## Ag1 In1 Mg2 Te4 (space group #8), (100) surface
ML-r²SCAN results
E_surf: 0.3 J/m2

## barium molybdate (space group #60), (121) surface
ML-r2SCAN+rVV10 results
E_surf: 0.5 J/m2

## Er1 Ni1 Ti1 (space group #129), (001) surface
ML-r²SCAN results
E_surf: 1.2 J/m2

## Al1 B2 Ir5 Ti2 (space group #71), (001) surface
ML-r²SCAN results
E_surf: 2.5 J/m2

## N18 Sc24 Ta1 Ti2 (space group #3), (012) surface
ML-GGA-PBEsol results
E_surf: 1.7 J/m2

## C1 Cr3 Ni3 (space group #227), (110) surface
ML-r²SCAN results
E_surf: 2.5 J/m2

## ZnBeTe2 (space group Pna21), (100) surface
ML-r²SCAN results
E_surf: 0.3 J/m2

## Sb1 Sn5 Te4 (space group #139), (301) surface
ML-r²SCAN results
E_surf: 0.2 J/m2

## calcium thioaluminate (space group #227), (100) surface
ML-r²SCAN results
E_surf: 0.4 J/m2

## Pd5InO (space group P4/mmm), (001) surface
ML-r2SCAN+rVV10 results
E_surf: 1.3 J/m2

## Cs2Ca2O3 (space group P21/c), (10-2) surface
ML-r²SCAN results
E_surf: 0.4 J/m2

## As1 Ga4 P1 Sb2 (space group #122), (110) surface
ML-r2SCAN+rVV10 results
E_surf: 0.8 J/m2

## Ba1 Ge1 Pt1 (space group #198), (110) surface
ML-r²SCAN results
E_surf: 0.9 J/m2

## Mg2 S4 Sn1 (space group #40), (031) surface
ML-r2SCAN+rVV10 results
E_surf: 0.6 J/m2

## Rb1 Ru4 Te12 (space group #204), (301) surface
ML-r²SCAN results
E_surf: 0.6 J/m2

## Ga2 In2 Sn1 (space group #12), (001) surface
ML-r²SCAN results
E_surf: 0.4 J/m2